Estimated by a model fitted to DFT

ML-estimated r2SCAN+rVV10 gives a VB2(10-11) (P6/mmm)/Zr3Te(101) (I-4) stack a work of separation per unit area of 3.1 J/m2. ML-estimated r2SCAN+rVV10 gives a film of Ba(110) on SiO2(110) (rutile type) (remark: this method failed a lab check: a work of adhesion's change between two substrates) an interface separation energy of 1.2 J/m2. ML-estimated r2SCAN+rVV10 gives a LaNi2(111) (Fd-3m)/CoSi(100) (P2_13) stack a work of separation per unit area of 2.9 J/m2. ML-estimated r2SCAN+rVV10 predicts that a NiO(100) (Fm-3m)/SrAs(10-10) (P-62m) stack has a work of separation per unit area of 1 J/m2. ML-estimated r2SCAN+rVV10 gives a Pd4S(001) (P-42_1c)/Ni2Ge(100) (Pnma) stack a work of separation per unit area of 3.5 J/m2. ML-estimated r2SCAN+rVV10 predicts that Rh(001) on Zr-ended Zr2SnC(0001) (211 MAX structure) (remark: this method has passed no lab check, and failed one on pairs that react) has an interface separation energy of 5.6 J/m2. ML-estimated r2SCAN+rVV10 predicts that a Co2FeAl(110) (Fm-3m)/YPd3(100) (Pm-3m) stack has a work of separation per unit area of 3.6 J/m2. ML-estimated r2SCAN+rVV10 gives a W2B(101) (I4/mcm)/NiB(010) (Cmcm) stack a work of separation per unit area of 4.6 J/m2. ML-estimated r2SCAN+rVV10 gives a TaC(100) (Fm-3m)/Ba2ZrS4(001) (I4/mmm) stack (remark: this method failed a lab check: work of separation) a work of separation per unit area of 0.9 J/m2. ML-estimated r2SCAN+rVV10 gives a film of Ga(010) on fluorite-structured BaF2(111) (remark: this method failed a lab check: a work of adhesion's change between two substrates) an interface separation energy of 0.4 J/m2. ML-estimated r2SCAN+rVV10 gives a ScRh3(110) (Pm-3m)/Y4C5(010) (Pbam) stack a work of separation per unit area of 4 J/m2. ML-estimated r2SCAN+rVV10 predicts that a Tc(10-10) (P6_3/mmc)/Si(111) (Fd-3m) stack (remark: this method failed a lab check: work of separation) has a work of separation per unit area of 3.8 J/m2. ML-estimated r2SCAN+rVV10 predicts that a WSi2(101) (I4/mmm)/YBO3(100) (Cmcm) stack (remark: this method failed a lab check: work of separation) has a work of separation per unit area of 1.5 J/m2. ML-estimated r2SCAN+rVV10 gives a TaNi3(010) (Pmmn)/BaPd(010) (Cmcm) stack a work of separation per unit area of 2.5 J/m2. ML-estimated r2SCAN+rVV10 predicts that a Pd2Ge(11-21) (P-62m)/TiW(110) (Fd-3m) [bcc (110)] stack has a work of separation per unit area of 4 J/m2. ML-estimated r2SCAN+rVV10 gives a NdHg(100) (Pm-3m)/MnPt(001) (P4/mmm) stack a work of separation per unit area of 2.9 J/m2. ML-estimated r2SCAN+rVV10 predicts that R32 Ni3Se2(01-12) on R-3 CaSnF6(01-12) (remark: this method failed a lab check: work of separation) has a work of separation per unit area of 0.4 J/m2. ML-estimated r2SCAN+rVV10 predicts that P63/mmc TiSe(10-10) on Ia-3 Sc2O3(100) (remark: this method failed a lab check: work of separation) has a work of separation per unit area of 1.4 J/m2. ML-estimated r2SCAN+rVV10 predicts that a BaNbO3(110) (Pm-3m)/CuInSe2(103) (I-42d) stack (remark: this method failed a lab check: work of separation) has a work of separation per unit area of 1.1 J/m2. ML-estimated r2SCAN+rVV10 predicts that a PbTe(100) (Fm-3m)/Ca2Si(100) (Pnma) stack has a work of separation per unit area of 0.9 J/m2. ML-estimated r2SCAN+rVV10 predicts that P42/mnm MoO2(001) on R-3c Fe2O3(10-11) (remark: this method failed a lab check: work of separation) has a work of separation per unit area of 2.1 J/m2. ML-estimated r2SCAN+rVV10 predicts that a GaN(10-10) (P6_3mc)/Mg3Sb2(10-11) (P-3m1) stack has a work of separation per unit area of 1.4 J/m2. ML-estimated r2SCAN+rVV10 predicts that a V2Se9(110) (C2/c)/TlBr(110) (Pm-3m) stack has a work of separation per unit area of 0.2 J/m2. ML-estimated r2SCAN+rVV10 gives a ZrTe(11-20) (P-6m2)/ZrPtGe(100) (Pnma) stack a work of separation per unit area of 2.2 J/m2.